# Properties predicted by machine learning for real and hypothetical materials (not simulated directly)

2L-Ta$_{2}$S by ML-r²SCAN+rVV10 (remark: this method failed a lab check) => interfacial work of separation 0.62 J m⁻²